Estimates, from a fitted model

ML-estimated elastic constant C44 [GPa]:
Ba$_{6}$Be$_{3}$Si$_{6}$Tc$_{2}$O$_{25}$ = 41
GeW = 130
Sc$_{3}$Si$_{5}$ = 78
Fe$_{4}$Cl$_{6}$O = 11
Ti1.4Ni0.6 = 47
Fe1.44Pd2.56 = 90
Sr$_{0.05}$La$_{1.95}$CuO$_{4}$ (I4/mmm) = 60
Mo$_{0.95}$W$_{0.05}$O$_{2}$ = 100